Estimates, from a fitted model

For each compound: ML-estimated nanoindentation hardness [GPa]; ML-estimated Debye temperature Θ_D [kelvins]; ML-estimated average atomic volume [Å³]; ML-estimated shear modulus [gigapascals]; ML-estimated heat conductivity [W/(cm K)]
Si2Pt | 10.3, 361, 15.51, 70, 0.301
Co0.96Fe0.015Pd0.029Sb0.75As0.25S0.996 | 9.6, 410, 16.51, 74, 0.0450
RbTaAg2Se4 | 1.16, 124, 29.5, 7.5, 0.00462
Ge3Mo | 6.6, 455, 16.06, 100, 0.085
neodymium chromium silicide (NdCrSi4) | 8.9, 450, 16.47, 79, 0.051
Si0.95Ge0.05Ir | 10.7, 305, 13.96, 100, 0.144
Mn5N2O | 8.8, 468, 10.82, 80, 0.104
titanium manganese tungsten carbide (TiMnWC3) | 20.3, 645, 9.85, 180, 0.162
YbSi2 (ytterbium disilicide) | 4.46, 355, 18.34, 50, 0.205
platinum iron palladium selenide (Pt0.297Fe0.693Pd0.08Se2) | 2.03, 241, 19.32, 28, 0.0280
Mg0.85Mn0.15Ni3C0.887 | 6.1, 338, 11.09, 65, 0.098
intermetallic Pt0.98Au0.02 | 0.75, 237, 15.12, 64, 0.62
GeMo5P2 | 11.6, 437, 14.44, 110, 0.136
TaWMoTe | 4.19, 215, 18.87, 48, 0.112
Pnma Sr0.01Y0.99CrO3 | 13.5, 602, 10.90, 110, 0.0441
intermetallic Ca0.931Mg1.6488Al0.008Cd0.4122 | 2.37, 317, 27.6, 21, 0.406
EuSb3O6 | 3.74, 263, 16.63, 25, 0.0208
copper cobalt nickel silicide (CuCoNiSi) | 5.4, 485, 11.07, 90, 0.368
ScRh3B0.63C0.37 | 8.7, 398, 13.37, 90, 0.201
HfTaTiNbVN5 | 17.4, 585, 10.44, 170, 0.123
titanium tungsten carbide (Ti0.77W0.23C) (Fm-3m, No. 225) | 34.1, 800, 10.31, 210, 0.296
molybdenum carbide (Mo3C2) | 17.0, 616, 11.47, 160, 0.225
Ta5Mn2Si | 13.2, 348, 15.60, 120, 0.083
AgBW | 10.1, 376, 12.65, 110, 0.279
Sb4Ag12S13 | 1.13, 127, 22.1, 6.6, 0.00322
tantalum zirconium carbide (Ta0.41Zr0.59C) | 27.8, 648, 12.01, 200, 0.322
intermetallic Nb1.28Mn1.72 | 8.7, 399, 14.25, 80, 0.069
Ag3SbO4 | 2.38, 213, 14.04, 19, 0.0162
SeI4 | 0.55, 103, 40.2, 5.3, 0.0062
Y3Zn2CdP3S12 | 2.86, 282, 21.8, 23, 0.0119
ZrZn3 | 3.51, 351, 16.53, 54, 0.395
potassium rubidium platinum selenide (K1.34Rb0.66PtSe2) | 1.39, 183, 27.8, 15, 0.0129